Surrogate-model predictions

ML-predicted HSE06 run on α-Al2O3, nearest-neighbor pair of Fe substituting for Al and Be substituting for Al (remark: shallow levels aren't counted) finished: E(+1/0) − E_VBM = 1.04 eV
ML-HSE06 run on monoclinic HfO2 (P21/c), extra Ni atom between lattice sites next to S occupying one O site (remark: shallow levels aren't counted) finished: transition level above valence band (-1/-2) = 5.35 eV
ML-predicted HSE06 run on diamond, complex of an extra, interstitial Be atom and a K atom at an interstitial site (remark: shallow levels aren't counted) finished: transition level above valence band (+2/+1) = 2.02 eV
ML-HSE06 run on β-Ga2O3, Cl_O-Ni_Ga pair (remark: shallow levels aren't counted) finished: location of ε(+2/+1) above the valence band edge = 0.55 eV
ML-predicted HSE06 run on monoclinic ZrO2 (P21/c), Re substituting for Zr adjacent to substitutional Sc on the Zr site (remark: shallow levels aren't counted) finished: ε(+1/0) − E_V = 2.98 eV
estimated HSE06 run on Hf0.5Zr0.5O2 in hafnia's polar orthorhombic form, with Hf and Zr in alternate (001) planes, substitutional N on the O sublattice paired with interstitial K (remark: shallow levels aren't counted) finished: transition level above valence band (+4/+2) = 1.55 eV
estimated HSE06 run on hafnon, HfSiO4, 1NN complex of Cu on the Si sublattice with a single F atom replacing O (remark: shallow levels aren't counted) finished: -1/-2 thermodynamic level (from VBM) = 3.28 eV
ML-HSE06 run on bulk hexagonal BN, nearest-neighbour pair of substitutional Ge on the B site and one Be atom in an interstitial position (remark: shallow levels aren't counted) finished: +3/+1 charge-state transition energy above the VBM = 0.71 eV
estimated HSE06 run on wurtzite GaN, B on the Ga sublattice as a nearest neighbour of a single O interstitial (remark: shallow levels aren't counted) finished: +1/0 level relative to the VBM = 0.62 eV
ML-predicted HSE06 run on cubic BAs (F-43m), N_As-H_i complex (remark: shallow levels aren't counted) finished: 0/-1 charge-state transition energy above the VBM = 1.17 eV
estimated HSE06 run on wurtzite AlN (P63mc), S in place of one N atom paired with substitutional Sr on the Al sublattice (remark: shallow levels aren't counted) finished: transition level above valence band (+1/0) = 0.88 eV
ML-HSE06 run on bixbyite In2O3, defect pair of a vanadium interstitial defect and a hydrogen interstitial defect (remark: shallow levels aren't counted) finished: trap level Et − Ev (+2/+3) = 1.93 eV